Properties predicted by machine learning for known or invented materials (not simulated directly)

With ML-r²SCAN, we obtain for CaAgZnGa2 (I-4m2) an ω$_{p}$ of 6.39 eV.